Estimates, from a fitted model

For each compound: ML-estimated band gap [electronvolts]; ML-estimated elastic modulus [gigapascals]; ML-estimated ΔH_f [eV/atom]; ML-estimated high-frequency dielectric constant
Ba2Cr2W2O11, 2.02, 130, -2.62, 4.38
Nd2BrCN3, 2.98, 72, -1.44, 4.77
SrH8SeN4, 2.97, 33, -0.37, 3.24
Hg3S2IF, 2.39, 31, -0.58, 5.5
La7GeIrO8, 1.46, 130, -3.16, 6.2
Ce0.98La0.02MnSbO, 0.60, 80, -1.92, 9.5
CuAu0.97Rb0.03Se4, 0.59, 51, -0.12, 14.0
CsTbZnSe2.6O0.4, 2.61, 46, -1.76, 5.01